Surrogate-model predictions

[ML-estimated HSE] 2H-WS2 [P63/mmc], vacancy of S next to interstitial F: binding energy (positive if they attract) (v_S(0) + F_i(-1) → v_S–F_i(-1)) = 0.78 eV
[ML-predicted HSE] tetragonal strontium titanium trioxide [#140], Zr at the Sr position adjacent to Be at the Sr position (remark: shallow levels aren't counted): transition level above valence band (+1/0) = 3.3 eV